Compound & Space group & Functional & Estimated band gap [eV] \\
\hline
monoclinic SrZn$_3$GeN$_4$ & Cm & ML-HSE06 & 1.72 \\
rhombohedral Rb$_8$Be$_2$Ag$_3$Sb$_4$As$_{11}$ & R-3m & ML-DD-r2SCANH with spin-orbit coupling & 1.61 \\
rhombohedral LaYSe$_2$ & R3m & ML-HSE06 & 0.00 \\
triclinic SbCr$_8$Pb$_{13}$S$_{11}$ & P1 & ML-HSE06 & 0.00 \\
monoclinic Be$_2$Zn$_2$TeSe$_3$ & C2 & ML-DD-r2SCANH with spin-orbit coupling & 3.37 \\
YMg3AsP2 & P63mc & ML-evGW0 & 1.85 \\
K3GaTe3 & P21/c & ML-HSE06 & 2.60 \\
Ti$_2$SiC MAX phase & - & ML-HSE06 & 0.00 \\